Neural-network predictions for possibly hypothetical materials:

When Mg11RuSe2S10 (No. 12) is calculated with ML-r2SCAN (remark: without LO-TO splitting), the highest optical phonon frequency at Γ is 374 cm-1.